{"compound": "La2Y3Sc2Ga3", "space_group": "Pbam", "method": "ML-r2SCAN", "ω_p [eV]": 1.61}
{"compound": "NaAgSc2O4", "space_group": "P-3m1", "method": "ML-r2SCAN+rVV10", "electron band mass [m_e]": 1.08}
{"compound": "Sr4NiGe3Te4O24", "space_group": "P312", "method": "ML-r2SCAN", "electronic dielectric permittivity ε_el (r2SCAN meta-GGA)": 3.55}
{"compound": "monolayer Bi2Te3 on V(110)", "method": "ML-r2SCAN+rVV10", "unrelaxed separation energy per unit area [J m⁻²]": 3.85}
{"compound": "film of Pr0.9Si0.1O1.55 on 4H-SiC", "method": "ML-r2SCAN with hybrid band edges", "remark": "a learned potential made the glass; this method failed a lab check; 4f levels left out", "E_c(Pr0.9Si0.1O1.55) - E_c(4H-SiC) [eV]": 0.32}
{"compound": "39.9Al2O3–37.8SiO2–22.4ZrO2 glass (mol%)", "method": "ML-r2SCAN+rVV10", "remark": "a learned potential made the glass", "ΔE_f [eV per atom]": -3.20}
{"compound": "V4P2N", "space_group": "Pbam", "method": "ML-r2SCAN", "remark": "without LO-TO splitting", "highest phonon wavenumber at q = 0 (without LO–TO splitting) [cm^-1]": 642}
{"compound": "film of Pt3Ga on InP (100)", "method": "ML-r2SCAN with HSE06 band edges", "remark": "this method failed a lab check", "φ_Bn [eV]": 0.45}
{"compound": "P6/mmm YGa2(0001) on Pmmn CrSBr(001)", "method": "ML-r2SCAN+rVV10", "remark": "this method failed a lab check", "work of separation [J m⁻²]": 1.75}
{"compound": "KOsBeH7", "space_group": "C2", "method": "ML-r2SCAN", "predicted bandgap [eV]": 3.92}
{"compound": "film of ZrNi on Si (110), with Al segregation", "method": "ML-r2SCAN", "areal energy density of the interface [J m⁻²]": -0.16}
{"compound": "Ca2SiTe2Se2", "space_group": "P2_1/m", "method": "ML-r2SCAN and r2SCAN+rVV10", "static k value": 14.7}
{"compound": "Ti2InN", "space_group": "Pm", "system": "neutral N vacancy, N-rich", "method": "ML-r2SCAN", "formation energy [eV]": 4.46}
{"compound": "Ti2N (110)–Pt (111) interface", "method": "ML-r2SCAN+rVV10", "remark": "this method failed a lab check", "work of separation [J m⁻²]": 4.79}
{"compound": "sodium orthostannate", "space_group": "P-1", "system": "point defect Va_O, at the chemical potential limit most favorable to the defect", "method": "ML-r2SCAN with HSE06 band edges", "remark": "further charges may be stable", "formation energy with the Fermi level at midgap [eV]": 0.05}
{"compound": "Zn2SiON2", "space_group": "Cmc2_1", "system": "neutral point defect Va_N, under nitrogen-rich conditions", "method": "ML-r2SCAN", "formation energy [eV]": 4.26}